A fitted model's guesses for possibly hypothetical materials (not simulated directly):

amorphous Y57Al43 oxynitride with 34% N; ML-r2SCAN with HSE06's shift (remark: a learned potential made the glass; this method failed a lab check); estimated Eg (Tauc): 3.8 eV
amorphous Si25Sb8S55Hf12; ML-r2SCAN with HSE06's shift (remark: a learned potential made the glass; this method failed a lab check); estimated Eg (Tauc): 2.0 eV
glassy 80.2ZrO2–10.8Y2O3–9Nb2O5 (mol%); ML-r2SCAN with HSE06's shift (remark: a learned potential made the glass; this method failed a lab check); estimated Eg (Tauc): 4.6 eV
glassy As15Ga8Sb77; ML-r2SCAN with HSE06's shift (remark: a learned potential made the glass; this method failed a lab check); estimated Eg (Tauc): 0.3 eV
amorphous Zn50Sn30Ge11Ni9 oxide; ML-r2SCAN with HSE06's shift (remark: a learned potential made the glass; this method failed a lab check); estimated Eg (Tauc): 2.4 eV
glassy 72.6TiO2–27.4Ta2O5 (mol%); ML-r2SCAN with HSE06's shift (remark: a learned potential made the glass; this method failed a lab check); estimated Eg (Tauc): 4.2 eV
glassy 47.1Al2O3–29.4TiO2–14.7HfO2–8.8ZrO2 (mol%); ML-r2SCAN with HSE06's shift (remark: a learned potential made the glass; this method failed a lab check); estimated Eg (Tauc): 4.4 eV
glassy Si48Ti26Se26; ML-r2SCAN with HSE06's shift (remark: a learned potential made the glass; this method failed a lab check); estimated Eg (Tauc): 1.9 eV
amorphous Ge26In11Se63; ML-r2SCAN with HSE06's shift (remark: a learned potential made the glass; this method failed a lab check); estimated Eg (Tauc): 1.5 eV
glassy 50.5GeO2–41.9PbO–7.5Al2O3 (mol%); ML-r2SCAN with HSE06's shift (remark: a learned potential made the glass; this method failed a lab check); estimated Eg (Tauc): 3.9 eV
glassy 56SiO2–35MgO–9ZrO2 (mol%); ML-r2SCAN with HSE06's shift (remark: a learned potential made the glass; this method failed a lab check); estimated Eg (Tauc): 5.8 eV
glassy Ge46Sb7Fe26Se21; ML-r2SCAN with HSE06's shift (remark: a learned potential made the glass; this method failed a lab check); estimated Eg (Tauc): 1.1 eV
glassy Cr18Si6Se48Te28; ML-r2SCAN with HSE06's shift (remark: a learned potential made the glass; this method failed a lab check); estimated Eg (Tauc): 1.1 eV
glassy Ge30Si39Se31; ML-r2SCAN with HSE06's shift (remark: a learned potential made the glass; this method failed a lab check); estimated Eg (Tauc): 1.0 eV
glassy Al0.61Si0.39O1.233N0.308; ML-r2SCAN with HSE06's shift (remark: a learned potential made the glass; this method failed a lab check); estimated Eg (Tauc): 5.5 eV
glassy 71.7SnO2–19.6SiO2–8.7In2O3 (mol%); ML-r2SCAN with HSE06's shift (remark: a learned potential made the glass; this method failed a lab check); estimated Eg (Tauc): 2.6 eV